Machine-learning estimates, not calculations

| Compound | Space group | System | Functional | Result |
|---|---|---|---|---|
| molybdenite (molybdenum disulphide) | P6₃/mmc | La substituting for Mo next to a vacant S site | surrogate hybrid DFT (HSE06) | binding energy (positive if they attract) (between neutral defects) 1.19 eV |
| hexagonal boron nitride | - | B antisite on the N site next to Sn substituting for B | ML-predicted hybrid DFT (HSE06) | binding energy (positive if they attract) (between neutral defects) 3.21 eV |
| cuprite copper(I) oxide | - | Cl substituting for O next to Sr substituting for Cu | estimated hybrid DFT (HSE06) | binding energy (positive if they attract) (Cl_O(+1) + Sr_Cu(+1) → Cl_O–Sr_Cu(+2)) -0.26 eV |
| diamond-cubic Ge | Fd-3m | vacancy of Ge next to interstitial Cl | estimated hybrid DFT (HSE06) | binding energy (positive if they attract) (between neutral defects) 2.54 eV |
| aluminum nitride (AlN) | - | P substituting for N next to Si substituting for Al | ML-predicted hybrid DFT (HSE06) | binding energy (positive if they attract) (P_N(0) + Si_Al(+1) → P_N–Si_Al(+1)) 0.32 eV |
| o-hafnia | Pca2₁ | Be substituting for Hf next to N substituting for O | ML-estimated hybrid DFT (HSE06) | binding energy (positive if they attract) (between neutral defects) 3.08 eV |
| zinc-blende GaAs | F-43m | F on As's site next to interstitial H | estimated hybrid DFT (HSE06) | binding energy (positive if they attract) (F_As(0) + H_i(+1) → F_As–H_i(+1)) 1.96 eV |
| InGaZnO4 | P2/m | La on Zn's site next to Sr on Zn's site, an ordered alloy | estimated hybrid DFT (HSE06) | binding energy (positive if they attract) (La_Zn(+1) + Sr_Zn(0) → La_Zn–Sr_Zn(+1)) 0.09 eV |